Rough figures, taken from calculations and perturbed at random.

Note that the approximate HSE06 + SOC valence-band edge of the first layer above that of the second layer for the interface of InP with InAlP (In fraction 0.75) grown on InP(001) is 0.21 eV.
Evaluating the valence-band edge of the first layer above that of the second layer for the interface of InAsSb (Sb fraction 0.8125) with InGaSb (In fraction 0.8125) grown on InSb(001) (remark: a layer has next to no gap) with approximate HSE06 + SOC gives about -0.2 eV.
Property: valence-band edge of the first layer above that of the second layer; system: the interface of MgZnO (Mg fraction 0.3125) with ZnO grown on Mg0.3125Zn0.6875O(10−10) (remark: this method failed a lab check: barrier for holes); approximate HSE06 + SOC value: -0.30 eV.
Within the approximate HSE06 + SOC approximation, the valence-band edge of the first layer above that of the second layer for In0.25Al0.75Sb/In0.625Al0.375Sb on In0.6875Ga0.3125Sb(001) takes the value about -0.05 eV.
For the valence-band edge of the first layer above that of the second layer for the interface of BaTiO3 with SrZr0.5Hf0.5O3 grown on BaTiO3(001), the approximate dielectric-dependent hybrid + SOC value is 0.72 eV.
Result for the interface of Sr0.5Pb0.5TiO3 with Sr0.5Pb0.5HfO3 grown on NdScO3(001), approximate dielectric-dependent hybrid + SOC level, valence-band edge of the first layer above that of the second layer: 0.15 eV.
Approximate HSE06 + SOC puts the valence-band edge of the first layer above that of the second layer for the interface of GaAsSb (Sb fraction 0.25) with AlAs grown on GaAs(001) at about 0.96 eV.
Note that the approximate HSE06 + SOC valence-band edge of the first layer above that of the second layer for AlAs0.75Sb0.25/AlAs on GaAs0.8125P0.1875(001) is about 0.4 eV.
Q: What is the approximate HSE06 + SOC valence-band edge of the first layer above that of the second layer for the interface of AlAsP (P fraction 0.25) with AlGaAs (Al fraction 0.5) grown on GaAs(001)? A: -0.17 eV.
Our approximate dielectric-dependent hybrid + SOC estimate of the valence-band edge of the first layer above that of the second layer for the interface of β-Ga2O3 with β-(In0.125Ga0.875)2O3 grown on β-In0.25Ga1.75O3(−201) (remark: this method failed a lab check: barrier for holes) is about 0.1 eV.
Entry for GaAs0.9375Sb0.0625/Zn0.25Cd0.75S0.8125Se0.1875 on Ge(110): approximate HSE06 + SOC valence-band edge of the first layer above that of the second layer = about 1.32 eV.
Estimated valence-band edge of the first layer above that of the second layer for the interface of Na0.5Ag0.5TaO3 with NaTaO3 grown on NaTaO3(001) (approximate dielectric-dependent hybrid + SOC): about 1.47 eV.
Entry for the interface of InAlP (In fraction 0.6875) with InGaAs (In fraction 0.375) grown on InP(110): approximate HSE06 + SOC valence-band edge of the first layer above that of the second layer = about -0.4 eV.
Entry for the interface of ZnO with MgZnO (Mg fraction 0.3125) grown on In0.25Al0.75N(0001) (remark: this method failed a lab check: barrier for holes): approximate HSE06 + SOC valence-band edge of the first layer above that of the second layer = 0.4 eV.
In the case of the interface of La0.5Bi0.5AlO3 with SrZr0.5Ge0.5O3 grown on LSAT(001), the valence-band edge of the first layer above that of the second layer from approximate dielectric-dependent hybrid + SOC is about 0.98 eV.
Approximate HSE06 + SOC predicts the valence-band edge of the first layer above that of the second layer for the interface of In0.375Al0.5Ga0.125As with AlAsSb (Sb fraction 0.6875) grown on InP(001) to be about -0.55 eV.
For the interface of PbHfO3 with BiScO3 grown on BaSnO3(001), the approximate dielectric-dependent hybrid + SOC valence-band edge of the first layer above that of the second layer is 0.07 eV.
